According to ML-r2SCAN, NiZr/a-HfO2 (remark: a learned potential made the glass) has a W_sep (unrelaxed) of 3.29 J m-2.